compound  functional  remark  Schottky barrier height for electrons [eV]
1L-ZrSe2 supported on Mg (10-10)  ML-r2SCAN+rVV10 with HSE06 band edges  this method failed a lab check  0.21
1L-GaS supported on As (0001)  ML-r2SCAN+rVV10 with HSE06 band edges  this method failed a lab check  0.76
1L-α-In2Se3 (octahedral In down) supported on Ti (11-20)  ML-r2SCAN+rVV10 with HSE06 band edges  this method failed a lab check  0.04
1L-SnSe2 supported on Ti (0001)  ML-r2SCAN+rVV10 with HSE06 band edges  this method failed a lab check  0.66
1L-α-In2Se3 (tetrahedral In down) supported on Ru (10-11)  ML-r2SCAN+rVV10 with HSE06 band edges  this method failed a lab check  0.25
monolayer HfS2 on Ti(10-11)  ML-r2SCAN+rVV10 with HSE06 band edges  this method failed a lab check  0.54
1L-ZrNCl supported on Ir (111)  ML-r2SCAN+rVV10 with HSE06 band edges  this method failed a lab check  0.53
monolayer MoSSe (Se side down) on NbN(100)  ML-r2SCAN+rVV10 with HSE06 band edges  this method failed a lab check  0.35